{"formula": "Fm-3m Al(110) on R-3c GaBO3(10-14)", "xc": "ML-r2SCAN+rVV10 with HSE06 band edges", "remark": "this method failed a lab check", "electron barrier [eV]": 1.44}
{"formula": "TcP2O7", "sg": "P-1", "xc": "ML-DFT-r2SCAN", "hole mass [m_e]": 8.2}
{"formula": "amorphous SiO2/HfO2 with a dipole layer of Nd oxide", "xc": "ML-DFT-r2SCAN", "remark": "a learned potential made the glass; this method failed a lab check; the HfO2 is largely crystalline", "threshold shift [V]": -0.574}
{"formula": "TaNi2/germanium (110) Schottky contact", "xc": "ML-r2SCAN with HSE06 band edges", "remark": "this method failed a lab check", "electron barrier [eV]": 0.52}